Estimates, from a fitted model

# ML-estimated band gap energy [eV]; ML-estimated bulk modulus K [GPa]
Cs1.4K0.6Ga2B2O7, 4.88 47.2
BeZn₃Se₄, 3.20 72
Pr₀.₂Y₀.₈O₀.₇H₁.₆ (Fm3̄m), 2.84 85
Nd₃Sb₄.₆Rh₀.₄O₁₂, 2.15 70
BaAl2Ta0.3Si2.7N4O4, 4.74 118
LiTl₃TiS₄ (P4̄3m), 1.96 25.1
Ba0.04Sr1.96ZnS3, 3.33 55
Ti₃Mn₁₀H₄O₁₈, 2.33 119
GeSe0.8S0.2 (Pnma), 1.26 37.5
NaSnSe₃, 1.84 20.2
Cs₃In₃Si₇Se₂₀, 2.40 21.5
Ba₃Ho₂P₃AsO₁₆, 5.77 87
Zn₀.₀₆Cd₀.₉₄Te, 1.54 41.6
Tm₃Y₀.₈Pr₀.₂O₆, 5.48 151
TmBiP₂O₈, 4.38 92
Co₀.₀₅H₅Pb₀.₉₅C₂SIN₆, 2.54 17.3
KNiI₃, 1.54 16.0
BaYb₂Te₄, 1.27 40.3
Cd₀.₂₃Ga₀.₇₇Sb₀.₈Te₀.₂, 0.75 54
TlAlTe₂, 1.27 23.0
CaZnSeO, 3.46 70
Na₅Gd(WO₄)₄, 4.09 62
Ge₂.₉₄Ti₀.₀₆O₅ (C2/m), 3.76 72
Cs₃Ru₁.₈In₀.₂Br₉, 1.34 12.1